Estimates from a network trained on simulations for materials that may not exist

ML-r2SCAN+U and HSE06 run on Al2CrO4 [C2/c] finished: birefringence Δn = 0.07